amorphous (Al2O3)0.398(Nb2O5)0.297(HfO2)0.305 by ML-r²SCAN with HSE06's shift (remark: a learned potential made the glass; this method failed a lab check) -> estimated Tauc-plot optical bandgap 4.39 eV
cubic BaInBi4 (F-43m) by ML-r²SCAN+rVV10 -> ΔH_f -0.29 eV/atom
tetragonal CuAlGeS4 (I-4), Al on the Ge site by ML-HSE06 (remark: further charges may be stable) -> (0/−1) charge transition level above the VBM 0.47 eV
Ca2MgNi3Te6 (P-3m1), (02-21) surface by ML-r2SCAN -> r2SCAN E_ad(CO) -1.07 eV